Note: every value here is a machine-learned estimate of the named method's result; none was calculated or measured. Some random noise has been added.

The relaxed work of separation for the Sn(100)/B-ended HfB2(0001) (aluminium diboride structure) boundary decorated with 0.50 ML of F (remark: this method has passed no lab check, and failed one on pairs that react), according to ML-r2SCAN+rVV10, is about 1.6 J/m².
ML-r2SCAN puts the best-site segregation energy (interface minus semiconductor interior) for an interface between TaMoN and Ge(001) containing Sb on the Ge sublattice (remark: an idealized interface) at about -1.2 eV.
What does ML-HSE06 give for the neutral binding energy (referenced to the two isolated neutral defects, positive if pairing is favoured) of a single Mn interstitial next to the N monovacancy in cubic BN? 5.9 eV.
The ML-r2SCAN functional places the segregation energy for a single Cl interstitial at the interface between Hf (hcp) and Ge(110) (remark: an idealized interface) at -3.14 eV.
In the case of the first-neighbour pair formed by Br substituting for Si and the Li-on-Ge substitution in SiGe, ordered as zinc blende (the real alloy is random), the neutral-state binding energy from ML-HSE06 is about 3.15 eV.
For the interface segregation energy (lowest-energy interface site minus semiconductor bulk site) for Te at a site normally held by Si sitting between the Cd (hcp) film and the Si(001) surface (remark: an idealized interface), the ML-r2SCAN value is -2.41 eV.
We report the ML-HSE06 binding energy (energy released when two neutral defects form a neutral pair) for the Cl-on-O substitution adjacent to the F interstitial in cuprite Cu2O as 1.7 eV.
When the O monovacancy adjacent to substitutional Ru on the In site in bixbyite In2O3 is treated with ML-HSE06, the association energy (energy released on pairing, with all species neutral) is about -0.3 eV.
This section concerns interstitial O where TiAl meets Ge(111) (remark: an idealized interface), whose segregation energy (energy change on moving the dopant from inside the semiconductor to its most stable interface site) in ML-r2SCAN is -2.3 eV.
Density functional theory with ML-r2SCAN+rVV10 puts the relaxed separation work (lower of the values for leaving the impurity on the film or on the substrate) for the RuAl(110)/rutile-type IrO2(110) junction incorporating 10.0 atoms of F per square nanometre (remark: this method has passed no lab check, and failed one on pairs that react) at 1.6 J/m².
In the ML-r2SCAN description of a substitutional Bi atom at the interface between Sr (fcc) and Si(111) (remark: an idealized interface), the segregation energy (minimum dopant energy over interface sites minus its energy within the semiconductor) is -1.6 eV.
